Machine-learning estimates (not simulated directly):

Crystal  Symmetry  Case  Method  Remark  Result
amorphous Te-La (8 at.% La, balance Te)  -  -  ML-r2SCAN with HSE06's shift  a learned potential made the glass; this method failed a lab check  estimated optical band gap (Tauc) 0.60 eV
SnCu₂GaCa₅  C2/c  -  ML-r²SCAN  -  formation energy -0.36 eV atom⁻¹
MnV2TeO7  P-1  -  ML-HSE  -  optical permittivity ε_opt 4.34
O solute in Mo at 400 K  -  -  ML-r²SCAN  -  segregation free energy at grain boundaries (ΔF_seg) -2.66 eV
amorphous Te51Hf49 oxide  -  -  ML-r2SCAN+rVV10  a learned potential made the glass  energy of formation ΔE_f -2.35 eV atom⁻¹
WMn₂CdO₆  R3  (0001) facet, from the bulk band edges  ML-HSE  -  ionisation energy 5.31 eV
Pb₃(AsO₄)₂ (trilead diarsenate)  P2₁/c  -  ML-r²SCAN  -  r2SCAN-calculated ε_inf 4.26
amorphous Si55Ti45 oxide  -  -  ML-r²SCAN  a learned potential made the glass  estimated E_gap (incl. tail states) 3.25 eV
SnHfBr₆  P3̄1c  -  ML-r2SCAN+rVV10  -  estimated band gap 2.82 eV
La₀.₅Y₀.₅Al₀.₅In₀.₅O₃/AgTaO₃ heterojunction, coherently strained to (001)-oriented K₀.₅Ag₀.₅TaO₃  -  -  an ML model of a dielectric-dependent hybrid with spin–orbit coupling  this method failed a lab check  CBO (AgTaO₃ relative to La₀.₅Y₀.₅Al₀.₅In₀.₅O₃) -2.23 eV
Ti (titanium)  P6₃/mmc  antimony dissolved at low concentration  ML-r²SCAN  -  solution energy referenced to the solute's elemental chemical potential -1.33 eV
RhNb₂Ti  P4mm  -  ML-r²SCAN  -  plasma energy ħω_p 4.66 eV
AlInAg₂Se₄  I4̄  missing Se atom  ML-r2SCAN+rVV10 with HSE06 band edges  further charges may be stable  (-/0) level relative to the valence band maximum 1.53 eV
PaCa₂Fr₃Se₆  C2/m  -  ML-r2SCAN+rVV10  -  effective hole mass 2.20 m₀
Mg₉PtO₁₆As₂  R3̄m  -  ML-r2SCAN+U+rVV10  -  formation energy -2.45 eV atom⁻¹
Al₃CoTi₂  P4̄m2  Ti/Al site exchange, charge: 0  ML-r²SCAN  -  swap energy ΔE_swap for two nearby atoms 0.90 eV